Estimates, from a fitted model

Columns: ML-estimated thermal conductivity [W m⁻¹ K⁻¹]; ML-estimated incompressibility [gigapascals]
KTaSe2 (space group #194) = 3.41 69
Na2Cu2P2S3O17 = 2.63 47.3
Ca0.34Sr0.66TiGeO5 = 2.01 105
RbCa6LaCo4O14 = 2.36 119
CeAsSe2O = 0.87 60
BaK2Se2 = 2.17 23.2
Y6MgGa10SiO27 = 3.25 162
K0.85Rb0.15DySe2 (space group #166) = 2.26 39.1
BeAl1.98As0.02O4 = 29.0 240
EuGeO3 = 4.91 129
NdAlS3 = 1.41 86
ZnSnP0.21As1.79 = 2.67 63
Fe5O12Sm3 = 4.81 157
Cu1.8S0.1Se0.9 = 1.04 80
SiAg2S3 = 0.274 54
CrSnTe3 = 1.20 33.2
Al0.04In0.96As = 11.2 59
Hf1.5Nb0.5P = 16.1 173
Ba3In2(VO4)4 = 2.04 66
ScTlGa2Ag2S6 = 0.51 51
AlIn3Sb4 = 5.3 48.9
Ca0.75Co0.25H2O2 = 2.47 51
Ho6MgZn4Te14 = 0.97 41.6
Ag0.99Na0.01I = 0.273 24.0
Nd2Os2O7 = 3.54 181
PrTl2Br3Cl2 = 0.392 23.4
FeSe3 = 2.56 49.4
Ta3.39Sb0.61 = 8.9 185
C2O2N2Br = 2.62 9.6
Ho3NbSe7 = 0.74 67
Cd2Ag3BiS6 = 0.465 52
Hf0.97Si0.03O2 = 6.5 208